Estimated by a model fitted to DFT

F on O's site next to Fe on Hf's site in monoclinic HfO2 (P21/c) was studied in ML-estimated HSE06 (remark: shallow levels aren't counted), where its energy of the 0/-1 transition above the valence band top equals 2.98 eV.
Within ML-estimated HSE06, a complex of Ag in place of one In atom and a Ta_In substitution in zinc-blende InP (F-43m) is found to have an equilibrium binding energy at the conduction band's bottom of 0.65 eV.
In_Si + V_Si complex in NiSi2 (fluorite-type) was studied in estimated r2SCAN, where its migration barrier equals 1.97 eV.
A single N atom replacing O adjacent to Cu at an interstitial site in alpha-quartz SiO2 (P3221) was studied in ML-estimated HSE06 (remark: shallow levels aren't counted), where its E(0/-2) − E_VBM equals 6.98 eV.
The Nb_Mo-V_Mo complex in 2H-MoS2 was studied in estimated HSE06, where its energy released by the reaction Nb_Mo(-1) + v_Mo(0) + h⁺ → Nb_Mo–v_Mo(0) equals 0.34 eV.
Within ML-predicted HSE06, a Ti_Mg substitution beside Re on the Mg site in rock-salt MgO is found to have a binding energy (positive if they attract) (Fermi level at mid-gap) of -0.36 eV.
A W-on-In substitution next to a vanadium interstitial defect in c-indium oxide was studied in ML-estimated HSE (remark: shallow levels aren't counted), where its (3+/2+) CTL below the CBM equals 0.35 eV.
Within surrogate HSE06, P on Ge's site next to interstitial N in diamond-cubic Ge (Fd-3m) is found to have a binding energy at E_F = the valence band's top of 0.15 eV.